Machine-learning estimates, not calculations

When a chlorine–sulfur defect pair (Cl_C–S_Si) in 4H-SiC is calculated with surrogate HSE, the E_b for (Cl_C–S_Si)^0 from Cl_C^0 + S_Si^0 (energy released on pairing) is 2.29 eV. When a vacancy–beryllium defect pair (V_Si–Be_i) in α-quartz SiO2 is calculated with ML-HSE, the E_b for (V_Si–Be_i)^4- from V_Si^4- + Be_i^0 (energy released on pairing) is 1.92 eV. We ran ML-predicted HSE on a selenium–tantalum defect pair (Se_O–Ta_Zr) in monoclinic ordered Hf0.5Zr0.5O2 (Pc) (chemically ordered alloy) and found that its E_b for (Se_O–Ta_Zr)^7+ from Se_O^6+ + Ta_Zr^1+ (energy released on pairing) is -0.6 eV. We ran ML-predicted HSE on a hafnium–manganese defect pair (Hf_Zr–Mn_i) in monoclinic ZrO2 (P2_1/c) and found that its E_b for (Hf_Zr–Mn_i)^4+ from Hf_Zr^0 + Mn_i^4+ (energy released on pairing) is 0.07 eV. When an iron–beryllium defect pair (Fe_Si–Be_i) in Si is calculated with surrogate HSE, the E_b for neutral defects (energy released on pairing) is 0.63 eV. When Lu on Hf's site next to Sr on Hf's site in HfO2 (Pca21) is calculated with surrogate HSE, the E_b for (Lu_Hf–Sr_Hf)^1- from Lu_Hf^1- + Sr_Hf^0 (energy released on pairing) is 0.22 eV. We ran estimated HSE on a molybdenum–beryllium defect pair (Mo_Ga–Be_i) in GaN and found that its E_b for neutral defects (energy released on pairing) is 1.09 eV. When a carbon–yttrium defect pair (C_Al–Y_Al) in AlN is calculated with estimated HSE, the E_b for (C_Al–Y_Al)^2+ from C_Al^2+ + Y_Al^0 (energy released on pairing) is 0.72 eV. When a scandium–vacancy defect pair (Sc_Zn–V_Zn) in ZnO is calculated with estimated HSE, the E_b for Fermi level at the conduction band minimum (energy released on pairing) is 1.15 eV. When a carbon–sodium defect pair (C_O–Na_Al) in corundum (Al2O3) is calculated with ML-HSE, the E_b for (C_O–Na_Al)^3+ from C_O^4+ + Na_Al^1- (energy released on pairing) is 5.06 eV. When an aluminum–tellurium defect pair (Al_Ge–Te_O) in α-quartz GeO2 is calculated with ML-HSE, the E_b for Fermi level in the middle of the gap (energy released on pairing) is 0.62 eV. We ran surrogate HSE on a fluorine–rhenium defect pair (F_O–Re_In) in monoclinic InGaZnO4 (P2/m) (chemically ordered alloy) and found that its E_b for Fermi level in the middle of the gap (energy released on pairing) is -0.99 eV.